Surrogate-model predictions

Calculations on Mg on Hf's site next to O on Hf's site in monoclinic HfO2 (P21/c) with ML-estimated HSE (remark: shallow levels aren't counted) yield a transition level above valence band (-1/-2) of 1.85 eV. Calculations on vanadium migration by the interstitial mechanism in Cu2O (Pn-3m) (cuprite, charge +4) with estimated r²SCAN yield a migration barrier of 0.82 eV. With estimated HSE, we obtain for a complex of a Ge atom occupying a Ga lattice site and a vanadium interstitial in wurtzite GaN (remark: shallow levels aren't counted) a transition level above valence band (+3/+2) of 1.54 eV. With ML-HSE, we obtain for the (In_Zr–V_O) defect complex in monoclinic Hf1 O4 Zr1 (No. 7) (modeled as an ordered alloy) a binding energy (positive if they attract) (In_Zr(-1) + v_O(-1) → In_Zr–v_O(-2)) of 0.89 eV. With ML-predicted HSE, we obtain for the (C_Zn–In_Zn) defect complex in B4 ZnO a binding energy (positive if they attract) (between neutral defects) of 0.49 eV. Calculations on the (Fe_In–I_P) defect complex in zinc-blende InP with estimated HSE yield a binding energy (positive if they attract) (Fe_In(-1) + I_P(+2) → Fe_In–I_P(+1)) of 1.07 eV. Calculations on the (Ga_Si–Na_Si) defect complex in zircon (ZrSiO₄) with surrogate HSE (remark: shallow levels aren't counted) yield a transition level above valence band (+1/0) of 0.79 eV. Calculations on the (Ta_Ga–V_O) defect complex in beta-Ga₂O₃ with ML-predicted HSE (remark: shallow levels aren't counted) yield a transition level above valence band (+1/0) of 3.66 eV. Calculations on Bᵢ migration in bixbyite In₂O₃ (No. 206) (q = +1) with estimated r²SCAN yield a migration barrier of 1.47 eV. Calculations on Snᵢ migration in zinc-blende CdTe (No. 216) (q = 0) with ML-estimated r²SCAN yield a migration barrier of 0.64 eV. With ML-predicted HSE, we obtain for the Ni–vacancy pair moving on the La sublattice in hexagonal La₂O₃ (No. 164) (q = +4) a migration barrier of 2.15 eV. Calculations on the (Hf_Zn–Fᵢ) defect complex in monoclinic Ga1 In1 O4 Zn1 (No. 10) (modeled as an ordered alloy) with surrogate HSE yield a binding energy (positive if they attract) (between neutral defects) of 3.12 eV.